Values estimated by a neural network for real and hypothetical materials (not simulated directly):

compound  space group  case  method  remark  result
Ca2U2O7  Imma  -  ML-r2SCAN+U  without LO-TO splitting  ω_max(Γ) 757 cm-1
Ca2Nd2HgTe5  P-3m1  -  ML-HSE06  4f levels left out  estimated band-gap energy 0.96 eV
Rb12SnAu2I10Br2  I-4m2  -  ML-r2SCAN+rVV10  -  conduction-band effective mass 0.68 m₀
TaN-ended ε-TaN-type TaN(0001)–Al3Sc(111) interface  -  -  ML-r2SCAN+rVV10  this method failed a lab check  ideal work of separation (W_sep) 2.71 J/m²
MgPt3O7  R-3  -  ML-r2SCAN  -  G-modulus 42.2 GPa
Zn2InGaO5(10-11) surface  P6_3/mmc  from the bulk band edges  ML-r2SCAN  -  VBM depth below vacuum 6.01 eV
non-crystalline Si–Zr–O–N (30.6 at.% Si, 4.2 at.% Zr, 56.8 at.% O and 8.5 at.% N)  -  -  ML-r2SCAN+rVV10  a learned potential made the glass  energy of formation from the elements -2.73 eV per atom
NbBBr  P-3m1  -  ML-HSE06+D3  -  estimated band-gap energy 0.00 eV
PrHg(111)/WO3(001) Schottky contact  -  -  ML-r2SCAN+rVV10 with HSE06 band edges  this method failed a lab check; 4f levels left out  n-SBH -0.95 eV
Nb3Ru2Au(001) surface  P4/mmm  -  ML-r2SCAN  -  energy of oxygen adsorption with the regularized-restored SCAN (r²SCAN) functional -1.56 eV
CaSnF6(11-20) with a NdZn(100) overlayer, fit 2  -  -  ML-r2SCAN+rVV10  this method failed a lab check  separation work 3.36 J/m²
amorphous Al0.8In0.2O1.5/Ge7Sn stack  -  -  ML-r2SCAN with hybrid band edges  a learned potential made the glass; this method failed a lab check  electron barrier height 1.87 eV
Rb6Zn3Br8Cl4(010) surface  P-1  from the bulk band edges  ML-r2SCAN+rVV10  -  VBM depth below vacuum 6.18 eV
Ca6SbAs3(110) surface  Cmc2_1  -  an ML model of the study of adsorption in HSE06 (starting from r2SCAN's structures)  -  HSE06 adsorption energy of H 0.21 eV
amorphous Sn50Ga30Li14Hf6 oxide  -  -  ML-r2SCAN+rVV10  a learned potential made the glass  density 6.13 g/cm^3
NaBa3O2  Cmcm  -  ML-r2SCAN+rVV10  -  heat of formation -1.86 eV per atom